orthorhombic Na$_{2}$RhH$_{5}$ (space group Pnma) / ML-DFT (r2SCAN) / clamped-ion dielectric permittivity ε(∞) 3.62
Zn2Bi2IrO7 (space group R3), (11-23) surface / ML-r2SCAN+rVV10 / work function Φ 4.71 eV
trigonal NaTa$_{3}$O$_{6}$(SO$_{3}$)$_{2}$ (space group P-3m1), Mg-on-Na substitution / ML-hybrid DFT (HSE06) (remark: further charges may be stable) / (+1/0) CTL above the VBM 3.71 eV
monoclinic NaMoSbO$_{5}$ (space group P2$_{1}$/c) / ML-hybrid DFT (HSE06) / clamped-ion dielectric permittivity ε(∞) 3.45
cubic Au (gold) (space group Fm-3m), Mn at infinite dilution / ML-DFT (r2SCAN) / enthalpy of dissolution of the solute from its elemental form -0.88 eV
bcc V (100) on a spinel Co$_{3}$O$_{4}$ (110) substrate / ML-r2SCAN+rVV10 with HSE06 band edges (remark: this method failed a lab check) / electron barrier height 1.32 eV
Co2TaTe2 (space group P-6m2) / ML-DFT (r2SCAN) / plasma energy ħω_p 2.41 eV
junction between In$_{0.5625}$Ga$_{0.4375}$Sb and In$_{0.0625}$Al$_{0.3125}$Ga$_{0.625}$Sb on InP(001) / ML-HSE06 + SOC (remark: this method failed a lab check) / barrier height for holes going from the first layer to the second layer 0.29 eV
monoclinic La$_{7}$Y$_{5}$Nb$_{4}$O$_{28}$ (space group Pm) / ML-DFT (r2SCAN) / static dielectric constant κ 31.0
cubic FeMo (space group Fd-3m), (111) surface plane / ML-DFT (r2SCAN) / surface formation energy 2.84 J/m²
Se impurity in Co at T = 400 K / ML-DFT (r2SCAN) / intergranular segregation free energy -0.83 eV
monolayer PtS2 on Nb2CS2 / ML-r2SCAN+rVV10 / unrelaxed interfacial cleavage energy 0.29 J/m²